Surrogate-model predictions

{"compound": "zircon, ZrSiO4", "system": "Cu at an interstitial site adjacent to substitutional Si on the O site", "method": "ML-HSE06", "stabilization energy of the pair in Si_O(+4) + Cu_i(+1) → Si_O–Cu_i(+5) [eV]": -0.24}
{"compound": "hexagonal La2O3", "system": "Ge on the La sublattice as a nearest neighbour of substitutional Mo on the La site", "method": "ML-estimated HSE06", "remark": "shallow levels aren't counted", "thermodynamic -4/-5 level above the valence band [eV]": 5.21}
{"compound": "2H-AlN", "system": "iron at an aluminum site paired with sodium in place of one aluminum atom", "method": "ML-estimated HSE06", "stabilization energy of the pair in Fe_Al(0) + Na_Al(-2) → Fe_Al–Na_Al(-2) [eV]": 0.26}
{"compound": "monoclinic ZrO2", "space_group": "P21/c", "system": "nearest-neighbour configuration of the Sn-on-Zr substitution and N substituting for O", "method": "ML-predicted HSE06", "remark": "shallow levels aren't counted", "+5/+4 transition level relative to the CBM (downward) [eV]": 4.31}
{"compound": "ZnO", "space_group": "P63mc", "system": "Pt_int [+2], wurtzite", "method": "ML-predicted r2SCAN", "long-range migration barrier [eV]": 1.16}
{"compound": "bixbyite In2O3", "system": "substitutional Sc on the In site in the first coordination shell of Be substituting for In", "method": "estimated HSE06", "remark": "shallow levels aren't counted", "E(0/-1) − E_VBM [eV]": 1.24}
{"compound": "tetragonal SrTiO3", "system": "extra H atom between lattice sites immediately neighbouring a single Si atom replacing O", "method": "estimated HSE06", "binding energy (positive if they attract) (Si_O(0) + H_i(+1) → Si_O–H_i(+1)) [eV]": 0.43}
{"compound": "4H-SiC", "system": "Sc_Si-Ti_C pair", "method": "estimated HSE06", "remark": "shallow levels aren't counted", "transition level above valence band (0/-1) [eV]": 1.81}
{"compound": "diamond", "system": "Ga on C's site next to Ga on C's site", "method": "ML-HSE06", "pair binding energy at total charge +1 [eV]": 3.28}
{"compound": "germanium", "system": "one Li atom in an interstitial position as a nearest neighbour of an extra Cu atom between lattice sites", "method": "ML-HSE06", "remark": "shallow levels aren't counted", "location of ε(+2/0) above the valence band edge [eV]": 0.64}
{"compound": "wurtzite GaN", "space_group": "P63mc", "system": "Ni interstitial beside Sc at a Ga site", "method": "estimated HSE06", "binding energy (attraction positive) for Sc_Ga(0) + Ni_i(0) → Sc_Ga–Ni_i(0) [eV]": 0.27}
{"compound": "fluorite CeO2", "system": "substitutional C on the O site and substitutional Ga on the O site side by side", "method": "ML-HSE06", "binding energy of the complex formed via C_O(-2) + Ga_O(-1) → C_O–Ga_O(-3) [eV]": 0.52}
{"compound": "monoclinic HfO2", "space_group": "P21/c", "system": "O interstitial and a vacancy on the Hf sublattice side by side", "method": "estimated HSE06", "binding energy of the neutral pair [eV]": 1.94}
{"compound": "SiGe, ordered as zinc blende (the real alloy is random)", "system": "In on Ge's site next to interstitial Cr", "method": "estimated HSE06", "remark": "shallow levels aren't counted", "transition level above valence band (+1/0) [eV]": 0.46}
{"compound": "YOF", "system": "0 state of S interstitial, rhombohedral", "method": "ML-HSE06", "long-range migration barrier [eV]": 1.12}
{"compound": "zinc-blende GaP", "space_group": "F-43m", "system": "N occupying one P site immediately neighbouring an interstitial Mn atom", "method": "ML-predicted HSE06", "energy released by the reaction N_P(0) + Mn_i(0) → N_P–Mn_i(0) [eV]": 0.37}
{"compound": "anatase TiO2", "system": "nearest-neighbor pair of Nb at a Ti site and C replacing a Ti atom", "method": "ML-HSE06", "remark": "shallow levels aren't counted", "(+3/+2) level measured from the valence band maximum [eV]": 0.47}
{"compound": "ZnTe", "system": "0 state of the Si_Zn–V_Zn complex, zinc-blende", "method": "ML-predicted r2SCAN", "long-range migration barrier [eV]": 1.77}
{"compound": "hafnon, HfSiO4", "system": "Re at a site normally held by Hf adjacent to a single Re atom replacing Hf", "method": "ML-HSE06", "binding energy (attraction positive) for Re_Hf(+1) + Re_Hf(+2) → Re_Hf–Re_Hf(+3) [eV]": -0.57}
{"compound": "TiN", "space_group": "Fm-3m", "system": "Sn migration by the vacancy mechanism, rock-salt, on N's site, paired with a vacancy of N", "method": "ML-predicted r2SCAN", "migration enthalpy [eV]": 3.93}
{"compound": "InGaZnO4", "space_group": "P2/m", "system": "nearest-neighbour configuration of a single Re atom replacing In and Al on the Zn sublattice, an ordered alloy", "method": "ML-estimated HSE06", "binding energy (positive if they attract) (Al_Zn(+1) + Re_In(+2) → Al_Zn–Re_In(+3)) [eV]": -0.57}
{"compound": "cuprite Cu2O", "system": "copper replacing an oxygen atom paired with titanium at a copper site", "method": "ML-predicted HSE06", "binding energy (positive if they attract) (between neutral defects) [eV]": 1.73}
{"compound": "HfZrO4", "space_group": "Pc", "system": "strontium on the hafnium site paired with a manganese interstitial, an ordered alloy", "method": "surrogate HSE06", "remark": "shallow levels aren't counted", "transition level above valence band (-2/-3) [eV]": 4.84}
{"compound": "Al2O3", "space_group": "R-3c", "system": "vacancy-mediated Lu diffusion, corundum, on Al's site, paired with a vacancy of Al, charge -3", "method": "ML-r2SCAN", "rate-limiting migration barrier [eV]": 2.61}